| Compound | Symmetry | Case | Method | Remark | Result |
|---|---|---|---|---|---|
| Si2GeO6 | P42/mnm | O migration by the vacancy mechanism, charge: -2, path: the easiest | ML-r2SCAN on a learned potential's paths | - | activation energy for migration 1.84 eV |
| amorphous Al68C26Nb6 oxide | - | - | ML-r2SCAN+rVV10 | a learned potential made the glass | formation energy E_f -2.91 eV atom⁻¹ |